Approximate values from a learned model.

InAlSb2 (space group P-4m2), Zr on In's site by ML-r2SCAN with HSE06 band edges (remark: further charges may be stable) -> transition level ε(+1/0) measured from the VBM 0.6 eV
AgBO2 (space group R-3m), interstitial O by ML-hybrid DFT (HSE06) (remark: further charges may be stable) -> transition level ε(+1/0) measured from the VBM 0.4 eV
MgNi3Fe5Cr3O16 (space group R3m), Cl on O's site by ML-hybrid DFT (HSE06) (remark: further charges may be stable) -> transition level ε(+1/0) measured from the VBM 2.4 eV
Y$_{2}$CaS$_{4}$ (space group Pnma), Ca self-interstitial by ML-hybrid DFT (HSE06) (remark: further charges may be stable) -> transition level ε(+1/0) measured from the VBM 2.5 eV
BiB$_{3}$O$_{6}$ (space group P2$_{1}$/c), Fe-on-O substitution by ML-hybrid DFT (HSE06) (remark: further charges may be stable) -> transition level ε(+1/0) measured from the VBM 3.0 eV
In$_{4}$B$_{6}$O$_{15}$ (space group R3), Y-on-In substitution by ML-DD-RSH-CAM (remark: further charges may be stable) -> transition level ε(+1/0) measured from the VBM 1.8 eV
MgCuP (space group Pnma), Se on P's site by ML-r2SCAN with HSE06 band edges (remark: further charges may be stable) -> transition level ε(+1/0) measured from the VBM 0.5 eV
ScBiO$_{3}$ (space group Pnma), Sc self-interstitial by ML-hybrid DFT (HSE06) (remark: further charges may be stable) -> transition level ε(+1/0) measured from the VBM 3.1 eV